Crystal; Space group; Case; Method; Work function Φ [eV]
TbWC2 (terbium tungsten carbide); Pnma; (201) facet; ML-r²SCAN; 3.46